Output of a DFT surrogate (not simulated directly):

silver tetraiodobismuthate in P4₁22 by ML-r²SCAN+rVV10 shifted to the HSE06 gap → zero-frequency electronic birefringence Δn(0) 0.0254
RbLuBeSe₃ in Cmcm by ML-r²SCAN+rVV10 shifted to the HSE06 gap → zero-frequency electronic birefringence Δn(0) 0.129
C3P2S7 in C2/c by ML-r²SCAN+rVV10 shifted to the HSE06 gap → zero-frequency electronic birefringence Δn(0) 0.38
N₁₀H₁₀OSe in P1̄ by ML-r²SCAN+rVV10 shifted to the HSE06 gap → zero-frequency electronic birefringence Δn(0) 0.224
Ba2O(O2) in C2/m by ML-r²SCAN+U shifted to the HSE06 gap → zero-frequency electronic birefringence Δn(0) 0.068
Rb₂IrF₆ in P3̄m1 by ML-r²SCAN shifted to the HSE06 gap → zero-frequency electronic birefringence Δn(0) 0.045
Ca2CrF6 in P-1 by ML-r²SCAN+U shifted to the HSE06 gap → zero-frequency electronic birefringence Δn(0) 0.0214
BiSbBr₆ in C2 by ML-r²SCAN shifted to the HSE06 gap with spin–orbit coupling → zero-frequency electronic birefringence Δn(0) 0.060
CoPt2(PO4)3 in P-1 by ML-r²SCAN+U shifted to the HSE06 gap → zero-frequency electronic birefringence Δn(0) 0.44
C6H5I3Se in C2/c by ML-r²SCAN+rVV10 shifted to the HSE06 gap → zero-frequency electronic birefringence Δn(0) 0.81
SrAuSnF₇ in P1̄ by ML-r²SCAN shifted to the HSE06 gap → zero-frequency electronic birefringence Δn(0) 0.065
C₅H₆O₇Pu in P2₁ by ML-r²SCAN+rVV10 shifted to the HSE06 gap → zero-frequency electronic birefringence Δn(0) 0.092
InBi₂AgS₄ in Cmc2₁ by ML-r²SCAN shifted to the HSE06 gap with spin–orbit coupling → zero-frequency electronic birefringence Δn(0) 0.30
CsK₂NbPo₄ in I4̄2m by ML-r²SCAN+rVV10 shifted to the HSE06 gap → zero-frequency electronic birefringence Δn(0) 0.028
LiMgMoF₆ in P3̄1c by ML-r²SCAN+U shifted to the HSE06 gap → zero-frequency electronic birefringence Δn(0) 0.0114
SmCd₃Ag₇Ge₃S₁₄ in I4̄ by ML-r²SCAN shifted to the HSE06 gap → zero-frequency electronic birefringence Δn(0) 0.0216
K₇Ti₃O₁₅ in P1 by ML-r²SCAN shifted to the HSE06 gap → zero-frequency electronic birefringence Δn(0) 0.068
C₁₁H₁₉Cl₂SeO₃RuS₂ in P1̄ by ML-r²SCAN+rVV10 shifted to the HSE06 gap → zero-frequency electronic birefringence Δn(0) 0.156
potassium fluorohafnate in P3̄m1 by ML-r²SCAN shifted to the HSE06 gap → zero-frequency electronic birefringence Δn(0) 0.0166
Ca₂CuS₂N in P1 by ML-r²SCAN shifted to the HSE06 gap with spin–orbit coupling → zero-frequency electronic birefringence Δn(0) 0.51
Cu2MgB2O6 in P21/c by ML-r²SCAN shifted to the HSE06 gap → zero-frequency electronic birefringence Δn(0) 0.228
NpSe₂ICl in R3̄c by ML-r²SCAN+rVV10 shifted to the HSE06 gap → zero-frequency electronic birefringence Δn(0) 0.30
Na9Nd5V5O24 in P-1 by ML-r²SCAN shifted to the HSE06 gap → zero-frequency electronic birefringence Δn(0) 0.035
Rb₁₂NpV₃O₁₆ in Cmcm by ML-r²SCAN+U shifted to the HSE06 gap → zero-frequency electronic birefringence Δn(0) 0.0184
Ba6AlInAs6 in P21 by ML-r²SCAN+rVV10 shifted to the HSE06 gap → zero-frequency electronic birefringence Δn(0) 0.073
Sn₆H₁₇AsN₂Se₅ in P1̄ by ML-r²SCAN+rVV10 shifted to the HSE06 gap → zero-frequency electronic birefringence Δn(0) 0.29
LaScGeS5 in P21/c by ML-r²SCAN shifted to the HSE06 gap → zero-frequency electronic birefringence Δn(0) 0.069
GdLaV2O8 in I-4m2 by ML-r²SCAN shifted to the HSE06 gap → zero-frequency electronic birefringence Δn(0) 0.168
C₁₀H₅Cl₂SbO₂ in P1̄ by ML-r²SCAN+rVV10 shifted to the HSE06 gap → zero-frequency electronic birefringence Δn(0) 0.32
K₆OI₂Cl₂ in C2/m by ML-r²SCAN+rVV10 shifted to the HSE06 gap → zero-frequency electronic birefringence Δn(0) 0.0115
Rb2EuBrCl3 in I4/mmm by ML-r²SCAN+rVV10 shifted to the HSE06 gap → zero-frequency electronic birefringence Δn(0) 0.0192
Pt(BrO₃)₄ in P1̄ by ML-r²SCAN shifted to the HSE06 gap → zero-frequency electronic birefringence Δn(0) 0.203